compound, space group, case, theory, remark, result
C2/c PrNbO4(22-1) on P3221 SiO2(10-10), -, -, ML-r2SCAN+rVV10 with HSE06 band edges, 4f levels left out, valence band lineup (PrNbO4 measured from SiO2) 0.99 eV
(0001) Co7SnSb14Pd7Pb3 surface, "P-3m1, No. 164", -, ML-r2SCAN+rVV10, -, vacuum work function 4.28 eV
amorphous Y42Al32As26 oxide, -, -, an ML model of a learned potential, -, ρ_mass 4.25 g cm⁻³
a-SiO2-Ta2O5-Sc2O3 (molar ratio 74.2:20.8:5), -, -, ML-r²SCAN, a learned potential made the glass, predicted E_gap (incl. tail states) 3.98 eV
Nb3Au2 contact to AlSb(001), -, -, ML-r2SCAN with HSE06 band edges, this method failed a lab check, electron Schottky barrier 1.00 eV
Ba2SrC4N2, P21/c, -, ML-r²SCAN, -, B_0 54 GPa
Ag2TiSe3, P-31m, -, ML-r2SCAN+rVV10, -, elastic shear modulus 17.2 GPa
ThTiZn3CdO8, "P-3m1, No. 164", at 300 K, ML-r²SCAN, -, isotopically pure lattice thermal conductivity 4.9 W/mK
Ba2PdCu, "Fm-3m, No. 225", -, ML-r²SCAN, -, E_form -0.21 eV atom⁻¹
SrYScO4, Pnma, interstitial K, "an ML model of the study of a defect (r2SCAN, against HSE06's band edges, with one trapped carrier's self-interaction removed)", further charges may be stable, "E_form (mid-gap Fermi level, growth conditions favoring the defect) 4.62 eV"
PuIr2, "P6/mmm, No. 191", -, ML-r²SCAN, -, B_0 191 GPa
BPH4, "P31, No. 144", -, ML-r2SCAN+rVV10, -, electron band mass 1.17 m0
Cd2Ni2Bi2O, "P63/mmc, No. 194", "neutral Bi vacancy, Bi-rich", ML-r2SCAN+rVV10, -, formation enthalpy 1.15 eV
Ta2Ti3Ga3SbO18, P-1, -, ML-HSE06, -, predicted electronic band gap 3.96 eV
Ge2SbAs3, Pmc21, (100) surface, ML-r2SCAN+rVV10, -, specific surface energy 0.27 J/m²
Cs7Co2Hg2I17, P63/mmc, -, ML-r2SCAN+U+rVV10, -, effective hole mass 2.01 m0